Estimates for ideal, clean interfaces

{"formula": "cubic YZn (100) on top of triclinic HfZrO4 (101) [baddeleyite (-101)]", "xc": "ML-predicted r2SCAN+rVV10", "remark": "this method failed a lab check: work of separation", "work of separation [J m⁻²]": 1.76}
{"formula": "I4/mmm MoSi2(110) on Pm-3m LaMg(110)", "xc": "ML-predicted r2SCAN+rVV10", "work of separation [J m⁻²]": 2.62}
{"formula": "orthorhombic Ru5Si3 (100) on top of CsCl-type TiTc (110)", "xc": "ML-predicted r2SCAN+rVV10", "work of separation [J m⁻²]": 4.97}
{"formula": "hexagonal Ru (0001) on top of rhombohedral Ba3Nb2O8 (0001)", "xc": "ML-predicted r2SCAN+rVV10", "remark": "this method failed a lab check: work of separation", "work of separation [J m⁻²]": 0.5}
{"formula": "trigonal TiTe2 (0001) on top of trigonal SrSb2O6 (10-11)", "xc": "ML-predicted r2SCAN+rVV10", "remark": "this method failed a lab check: work of separation", "work of separation [J m⁻²]": 0.25}
{"formula": "Fm-3m Co2FeSi(110) on P63/mmc Ti3Al(0001)", "xc": "ML-predicted r2SCAN+rVV10", "work of separation [J m⁻²]": 4.41}
{"formula": "body-centered cubic Li (110) on top of cubic NaBr (100)", "xc": "ML-predicted r2SCAN+rVV10", "remark": "this method failed a lab check: work of separation", "work of separation [J m⁻²]": 0.32}
{"formula": "delafossite PtCoO2 (01-12) on top of cubic TiRu (110)", "xc": "ML-predicted r2SCAN+rVV10", "work of separation [J m⁻²]": 3.87}
{"formula": "anosovite-type Ta3N5 (001) on top of rhombohedral CaCO3 (10-14)", "xc": "ML-predicted r2SCAN+rVV10", "work of separation [J m⁻²]": 1.35}
{"formula": "MAX-phase Ti2GaN (0001) on top of orthorhombic TiGe2 (111)", "xc": "ML-predicted r2SCAN+rVV10", "work of separation [J m⁻²]": 3.72}
{"formula": "Cu3Au(111) on LiTaO3(10−10) (lithium niobate structure)", "xc": "ML-predicted r2SCAN+rVV10", "remark": "this method failed a lab check: a work of adhesion's change between two substrates", "work of separation [J m⁻²]": 0.85}
{"formula": "C2/m NbTe2(20-1) on P21/m PbTi3O7(001)", "xc": "ML-predicted r2SCAN+rVV10", "remark": "this method failed a lab check: work of separation", "work of separation [J m⁻²]": 0.45}
{"formula": "C2/m In2Ge2O7(010) on Fm-3m LiI(111)", "xc": "ML-predicted r2SCAN+rVV10", "work of separation [J m⁻²]": 1.29}
{"formula": "P42/mnm IrO2(100) on P-31c Ti3O(0001)", "xc": "ML-predicted r2SCAN+rVV10", "work of separation [J m⁻²]": 7.06}
{"formula": "cubic CoSi (100) on top of tetragonal MnO2 (100)", "xc": "ML-predicted r2SCAN+rVV10", "remark": "this method failed a lab check: work of separation", "work of separation [J m⁻²]": 2.03}
{"formula": "fluorite-type PtIn2 (111) on top of orthorhombic Nb3B4 (001)", "xc": "ML-predicted r2SCAN+rVV10", "work of separation [J m⁻²]": 2.7}
{"formula": "GdFeO3-type SrRuO3 (010) on top of orthorhombic RuB2 (001)", "xc": "ML-predicted r2SCAN+rVV10", "work of separation [J m⁻²]": 2.7}
{"formula": "P4/mbm Nb3Si2(110) on P4mm BaTiO3(110)", "xc": "ML-predicted r2SCAN+rVV10", "remark": "this method failed a lab check: work of separation", "work of separation [J m⁻²]": 2.13}
{"formula": "cubic Pd3Sn (111) on top of cubic CoAl (100)", "xc": "ML-predicted r2SCAN+rVV10", "work of separation [J m⁻²]": 3.89}
{"formula": "cubic Ta3Al2C (100) on top of orthorhombic NiSi (001)", "xc": "ML-predicted r2SCAN+rVV10", "work of separation [J m⁻²]": 3.85}
{"formula": "P63/mcm Hf5Si3(10-10) on P6/mmm ZrB2(0001)", "xc": "ML-predicted r2SCAN+rVV10", "work of separation [J m⁻²]": 5.36}
{"formula": "body-centered cubic Nb (100) on top of rhombohedral Ni3Se2 (01-12)", "xc": "ML-predicted r2SCAN+rVV10", "work of separation [J m⁻²]": 3.72}
{"formula": "tetragonal NbPd3 (001) on top of cubic GaSb (100)", "xc": "ML-predicted r2SCAN+rVV10", "remark": "this method failed a lab check: work of separation", "work of separation [J m⁻²]": 2.77}
{"formula": "β-Co (100) on top of full-Heusler Co2FeAl (111)", "xc": "ML-predicted r2SCAN+rVV10", "work of separation [J m⁻²]": 4.53}
{"formula": "A15 Nb3Au (111) on top of hexagonal Ti2GaC (0001)", "xc": "ML-predicted r2SCAN+rVV10", "work of separation [J m⁻²]": 3.76}
{"formula": "P4/mmm TaRu(111) on Fm-3m PtIn2(111)", "xc": "ML-predicted r2SCAN+rVV10", "work of separation [J m⁻²]": 3.74}
{"formula": "CsCl-type VTc (110) on top of cubic Fe3O4 (110)", "xc": "ML-predicted r2SCAN+rVV10", "work of separation [J m⁻²]": 3.67}
{"formula": "TiSi2 (111) [Fddd] on top of half-Heusler YPtSb (110)", "xc": "ML-predicted r2SCAN+rVV10", "remark": "this method failed a lab check: work of separation", "work of separation [J m⁻²]": 1.9}
{"formula": "cubic Mo3Si (110) on top of InSe (0001) [P63/mmc]", "xc": "ML-predicted r2SCAN+rVV10", "remark": "this method failed a lab check: work of separation", "work of separation [J m⁻²]": 1.81}
{"formula": "orthorhombic CuSe2 (010) on top of orthorhombic Cr3C2 (001)", "xc": "ML-predicted r2SCAN+rVV10", "work of separation [J m⁻²]": 2.86}
{"formula": "rhombohedral La2GeI2 (0001) on top of rhombohedral RbHoO2 (10-14)", "xc": "ML-predicted r2SCAN+rVV10", "work of separation [J m⁻²]": 0.29}
{"formula": "tetragonal MoO2 (100) on top of cubic ScSe (100)", "xc": "ML-predicted r2SCAN+rVV10", "work of separation [J m⁻²]": 1.94}